Calculated results with some random noise added

When F on O's site next to Y on Hf's site in HfO2 [Pca21] is calculated with approximate HSE06, the E_bind (F_O^{•} + Y_Hf′ ⇌ (F_O-Y_Hf)^{×}, positive if bound) is 0.51 eV.

When magnesium substituting for aluminum complexed with gallium substituting for aluminum in AlN is calculated with approximate HSE06, the E_bind (Fermi energy at the valence band edge, positive if bound) is 0.3 eV.